Crystal & Symmetry & Case & Theory & Remark & ε(+/0) − E$_v$ [eV] \\
\hline
tetragonal ThNI & P4/nmm & C replacing N & ML-HSE06 & further charges may be stable & 1.0 \\
Mg4Cu4Bi2Te2Se3 & Cm & In on Se's site & ML-r2SCAN+rVV10 with HSE06 band edges & further charges may be stable & 0.2 \\
orthorhombic ZnInAsSe & Pca2$_1$ & Mn replacing In & ML-r2SCAN with HSE06 band edges & further charges may be stable & 0.1 \\
tetragonal Mg$_2$HgZnS$_4$ & I-42m & Fe replacing Zn & ML-r2SCAN with HSE06 band edges & further charges may be stable & 1.3 \\
cubic ZnIn$_2$O$_4$ & Fd-3m & H interstitial & ML-DD-RSH-CAM & further charges may be stable & 4.2 \\
cubic ZrOS & P2$_1$3 & antisite S on the O sublattice & ML-r2SCAN with HSE06 band edges & further charges may be stable & 0.7 \\
monoclinic RaHf$_2$MgSeO$_9$ & P2$_1$/c & Cl replacing O & ML-r2SCAN with HSE06 band edges & further charges may be stable & 2.6 \\
orthorhombic ZnSiN$_2$ & Pna2$_1$ & N interstitial & ML-HSE06 & further charges may be stable & 2.1 \\